Estimated by a model fitted to DFT

We ran ML-HSE06 on Na at a Hf site next to Si at a Hf site in monoclinic HfO2 (P21/c) and found that its neutral complex dissociation energy is 1.48 eV.

We ran surrogate r2SCAN on the Cl_F-V_F pair in charge state +3 in CaF2 (Fm-3m) (fluorite-type) and found that its migration barrier is 1.94 eV.

When Re(Au) diffusing via V(Au) in Au (fcc) is calculated with ML-r2SCAN, the migration barrier is 1.37 eV.

When a nearest-neighbor pair of Si in place of one N atom and In replacing a Si atom in β-Si3N4 is calculated with ML-estimated HSE06, the pair binding energy for a Fermi level at the conduction band's bottom is -0.49 eV.

We ran surrogate HSE06 on substitutional Sc on the Al sublattice beside Re on the Al site in wurtzite AlN (remark: shallow levels aren't counted) and found that its location of ε(+1/0) above the valence band edge is 3.22 eV.

We ran ML-predicted HSE06 on Mg on the C site paired with a C vacancy with charge +2 in SiC (P63mc) (4H) and found that its migration barrier is 4.94 eV.

When a chlorine atom at an interstitial site beside lanthanum replacing a zirconium atom in monoclinic ZrO2 (P21/c) is calculated with ML-estimated HSE06 (remark: shallow levels aren't counted), the ε(-1/-2) referenced to the valence band edge is 3.77 eV.

We ran surrogate HSE06 on a complex of the Cd vacancy and a Te_i interstitial in zinc-blende CdTe (F-43m) (remark: shallow levels aren't counted) and found that its ε(+2/+1) above the valence band maximum is 0.13 eV.

We ran ML-predicted HSE06 on Zr on In's site next to a vacancy of In in InGaZnO4 (P2/m) (an ordered alloy) (remark: shallow levels aren't counted) and found that its +1/-1 level, VBM-referenced is 1.05 eV.

When a complex of Mo on the Be site and Na on the Be site in wurtzite BeO (P63mc) is calculated with ML-estimated HSE06 (remark: shallow levels aren't counted), the transition level above valence band (0/-1) is 6.06 eV.

When interstitially diffusing C in the 0 charge state in GeO2 (P42/mnm) (rutile) is calculated with ML-HSE06, the kinetic barrier to long-range diffusion is 1.72 eV.

When the 1NN complex of Mo at a site normally held by Ga with Br on the O sublattice in β-Ga2O3 is calculated with ML-estimated HSE06, the binding energy for all-neutral constituents is 0.06 eV.

We ran surrogate HSE06 on the Li_Al-Mg_Al pair in corundum (Al2O3) (remark: shallow levels aren't counted) and found that its -2/-3 thermodynamic level below the CBM is 5.79 eV.

When a vacancy on the Ga sublattice adjacent to one Ag atom in place of a host Ga atom in zinc-blende GaP is calculated with ML-predicted HSE06, the binding energy (positive if they attract) (between neutral defects) is 1.26 eV.

We ran ML-HSE06 on a vacancy of Y next to interstitial Be in cubic Y2O3 (Ia-3) and found that its binding energy (positive if they attract) (v_Y(-3) + Be_i(+2) → v_Y–Be_i(-1)) is 3.52 eV.

When a complex of a hydrogen atom at an interstitial site and a sodium interstitial in ceria (CeO2) (Fm-3m) is calculated with surrogate HSE06, the association energy for H_i(+1) + Na_i(+1) → H_i–Na_i(+2) is 0.14 eV.

We ran surrogate HSE06 on substitutional Fe on the Ge sublattice next to a N interstitial in zinc-blende SiGe (an ordered alloy) and found that its binding energy (positive if they attract) (between neutral defects) is 0.87 eV.

When a complex of the Ag_Zn substitutional defect and substitutional K on the Zn site at nearest-neighbour separation in zincite (ZnO) is calculated with ML-estimated HSE06 (remark: shallow levels aren't counted), the position of the 0/-1 level above the VBM is 0.71 eV.

When the Cu_i-Li_i complex in silicon is calculated with estimated HSE06, the fixed-charge binding energy for Cu_i(0) + Li_i(+1) → Cu_i–Li_i(+1) is 0.2 eV.

When an extra, interstitial carbon atom paired with a fluorine interstitial in wurtzite GaN (P63mc) is calculated with surrogate HSE06, the fixed-charge binding energy (q = +1) is 2.28 eV.

When the first-neighbour pair formed by a vacancy left by a missing O atom and Si substituting for O in rutile (TiO2) is calculated with ML-HSE06, the binding energy for Si_O(+6) + v_O(+2) → Si_O–v_O(+8) is 0.07 eV.

We ran surrogate r2SCAN on vacancy-assisted Ta on Ge sites (with V_Ge) with charge +1 in Ge (diamond-cubic) and found that its rate-limiting migration barrier is 1.67 eV.

We ran ML-estimated r2SCAN on the -1 state of vacancy-assisted W on Zn sites (with V_Zn) in ZnTe (zinc-blende) and found that its long-range migration barrier is 1.69 eV.

We ran ML-HSE06 on B on In's site next to O on P's site in zinc-blende InP (F-43m) and found that its binding energy for E_F pinned at the valence band's top is 0.44 eV.